Estimated by a model fitted to DFT

Q: What does surrogate HSE06 give for the Na_Hf-Hf_i complex in HfO2 (Pca21) (remark: shallow levels aren't counted)?
A: The (+1/0) level measured from the valence band maximum is 4.55 eV.

Q: What does ML-HSE06 give for the Cu_i-O_i pair in alpha-Al2O3 (R-3c) (remark: shallow levels aren't counted)?
A: The transition level above valence band (-1/-3) is 7.84 eV.